Estimates from a network trained on simulations for possibly hypothetical materials (not simulated directly):

Q: What does ML-r2SCAN+rVV10 give for C₂₂H₃₄N₂Cu₂O₂₀ (P1̄)?
A: The estimated band gap volume deformation potential is 0.49 eV.

Task: estimate the ML-r2SCAN+U+rVV10 result for C1 Cl3 (C2/m).
Answer: estimated band gap volume deformation potential 1.15 eV

Task: estimate the ML-r2SCAN+rVV10 result for C₃₆H₂₀N₁₀O₁₀Pb₂ (P1̄).
Answer: estimated band gap volume deformation potential 0.77 eV

Task: estimate the ML-r2SCAN result for Ba1 N2 Sn1 (Cmce).
Answer: estimated band gap volume deformation potential -3.89 eV

Task: estimate the ML-r2SCAN+rVV10 result for Cu6 Ta1 Te8 V1 (P1̄).
Answer: estimated band gap volume deformation potential 0.97 eV

Task: estimate the ML-r2SCAN result for F2 O4 Ta1 V1 (P1).
Answer: estimated band gap volume deformation potential -0.54 eV

Task: estimate the ML-r2SCAN+U result for Mn3 Ni2 O8 (C2/m).
Answer: estimated band gap volume deformation potential -1.43 eV

Q: What does ML-r2SCAN+U give for Ba1 Ni1 O3 (R3̄m)?
A: The estimated band gap volume deformation potential is -0.25 eV.

Q: What does ML-r2SCAN give for Ba3 Ir1 La1 O9 Ru1 (P6₃mc)?
A: The estimated band gap volume deformation potential is 0.61 eV.

Q: What does ML-r2SCAN give for Nb3 O12 Rb1 Zr2 (R3̄c)?
A: The estimated band gap volume deformation potential is -3.33 eV.

Q: What does ML-r2SCAN+rVV10 give for H14 Li2 N2 O5 S14 (Pc)?
A: The estimated band gap volume deformation potential is 1.02 eV.

Task: estimate the ML-r2SCAN+U+rVV10 result for Ca1 Cu7 O8 (P4₂/m).
Answer: estimated band gap volume deformation potential -0.19 eV

Q: What does ML-r2SCAN+U give for Y5Mo2O12 (C2/m)?
A: The estimated band gap volume deformation potential is 0.27 eV.

Task: estimate the ML-r2SCAN+U result for Cr1 Cs3 Fe1 Mo3 O14 (I4/mmm).
Answer: estimated band gap volume deformation potential 0.44 eV

Q: What does ML-r2SCAN+rVV10 give for As1 Au1 Ba2 (R3̄m)?
A: The estimated band gap volume deformation potential is 0.80 eV.